crystal & method & electron Schottky barrier [eV] \\
\hline
Ir(111)–PbO(001) interface & ML-r2SCAN+rVV10 with HSE06 band edges & 0.80 \\
Fe(110)–Sc2Si2O7(110) interface & ML-r2SCAN+rVV10 with HSE06 band edges & 1.82 \\
Ni(001)–Si2N2O(110) interface & ML-r2SCAN+rVV10 with HSE06 band edges & 4.16 \\
Pb(111) on HfSiO4(100) (zircon structure) & ML-r2SCAN+rVV10 with HSE06 band edges & 2.26 \\